Estimated by a model fitted to DFT

surrogate r²SCAN+rVV10 predicts that TaGe₂ (0001) (P6₂22)/CsO (010) (Immm) (remark: this method failed a lab check: work of separation) has an ideal work of separation (W_sep) of 1.09 J m-2. surrogate r²SCAN+rVV10 gives PtSi (101) (Pnma)/RbTmS₂ (10-14) (R-3m) (remark: this method failed a lab check: work of separation) an ideal work of separation (W_sep) of 1.06 J m-2. surrogate r²SCAN+rVV10 gives Pb₂ZrTiO₆ (110) (I4mm) [perovskite (100)]/Sr₃Sn₂O₇ (100) (Cmcm) an ideal work of separation (W_sep) of 2.81 J m-2. surrogate r²SCAN+rVV10 gives V₃B₂ (100) (P4/mbm)/CaSe (100) (Fm-3m) (remark: this method failed a lab check: work of separation) an ideal work of separation (W_sep) of 1.71 J m-2. surrogate r²SCAN+rVV10 predicts that RuSi (110) (P2₁3)/ZnV₂O₆ (001) (C2/m) has an ideal work of separation (W_sep) of 1.41 J m-2. surrogate r²SCAN+rVV10 predicts that ScNi₂ (110) (Fd-3m)/Ti₃AlN (100) (Pm-3m) has an ideal work of separation (W_sep) of 3.8 J m-2. surrogate r²SCAN+rVV10 predicts that AlAs (100) (F-43m)/ZnSiAs₂ (100) (I-42d) has an ideal work of separation (W_sep) of 1.92 J m-2. surrogate r²SCAN+rVV10 predicts that GeO₂ (10-11) (P3₁21)/Mg₃Nb₆O₁₁ (10-10) (P-3m1) has an ideal work of separation (W_sep) of 2.54 J m-2. surrogate r²SCAN+rVV10 predicts that W (110) (Im-3m)/K₂PdCl₄ (100) (P4/mmm) (remark: this method failed a lab check: work of separation) has an ideal work of separation (W_sep) of 0.19 J m-2. surrogate r²SCAN+rVV10 gives Al (100) (Fm-3m)/Ag₂BaS₂ (0001) (P-3m1) (remark: this method failed a lab check: work of separation) an ideal work of separation (W_sep) of 1.18 J m-2. surrogate r²SCAN+rVV10 predicts that TiTe₂ (0001) (P-3m1)/Ca₂Si (100) (Pnma) (remark: this method failed a lab check: work of separation) has an ideal work of separation (W_sep) of 0.95 J m-2. surrogate r²SCAN+rVV10 gives Fm-3m Cu(111) on F-43m BeS(100) (remark: this method failed a lab check: work of separation) an ideal work of separation (W_sep) of 1.26 J m-2. surrogate r²SCAN+rVV10 gives Yb (111) (Fm-3m)/Sc₃InN (111) (Pm-3m) an ideal work of separation (W_sep) of 2.22 J m-2. surrogate r²SCAN+rVV10 gives NbPd₃ (112) (I4/mmm)/MgCu₂ (111) (Fd-3m) an ideal work of separation (W_sep) of 3.61 J m-2. surrogate r²SCAN+rVV10 predicts that CuAl (11-2) (C2/m)/YZn (110) (Pm-3m) has an ideal work of separation (W_sep) of 2.79 J m-2. surrogate r²SCAN+rVV10 gives YSi (001) (Cmcm)/Cr₃C (001) (Pnma) an ideal work of separation (W_sep) of 3.42 J m-2.